crystal & space group & case & theory & remark & result \\
\hline
WCrSbO6 & P42nm & at 300 K & ML-r2SCAN+U & - & phonon thermal conductivity of the isotopically pure crystal 22.1 W/(m·K) \\
Y3ZnFe3 & C2/m & - & ML-r²SCAN & - & plasma energy ħω_p 1.74 eV \\
AlGaAs (87.5% Al)/InAlP (75% In) interface, strained to GaAs (001) & - & - & ML-HSE06 + SOC & this method failed a lab check & barrier height for holes going from Al0.875Ga0.125As to In0.75Al0.25P 0.05 eV \\
Sr3In2(AsO4)4 & P21/c & (010) surface & ML-r²SCAN & - & VBM depth below vacuum 6.86 eV \\
Rh (100)/ML Bi2Te3 junction & - & - & ML-r2SCAN+rVV10 with HSE06 band edges & this method failed a lab check & Schottky barrier Φn -0.51 eV \\
melt-quenched amorphous gallium titanium scandium oxide (Ga0.57Ti0.32Sc0.11O1.66) & - & - & ML-r²SCAN & a learned potential made the glass & formation energy per atom -2.66 eV/atom \\
film of trigonal Ta2C (0001) on PrOF (001) [P4/nmm] & - & - & ML-r2SCAN+rVV10 with HSE06 band edges & this method failed a lab check; 4f levels left out & Schottky barrier Φn 2.59 eV \\
C2H5KN3O4NbS & P-1 & neutral O vacancy, O-rich & ML-r2SCAN+rVV10 & - & formation energy E_f 4.01 eV \\
Zr3GeO8 & I-42m & substitutional nitrogen impurity at the oxygen site, under the most favorable growth conditions for the defect & ML-r2SCAN with HSE06 band edges & further charges may be stable & midgap formation energy 2.10 eV \\
PtS2 & R-3m & lithium at an interstitial site & ML-r2SCAN+rVV10 with HSE06 band edges & further charges may be stable & (+/0) charge transition level above the VBM 1.63 eV \\
MgIr6GaCu3 & P-6m2 & - & ML-r²SCAN & - & predicted band gap Eg 0.00 eV \\
Cs2BiH2 & P21/m & (001) surface & ML-r2SCAN+rVV10 & - & surface energy 0.19 J m-2 \\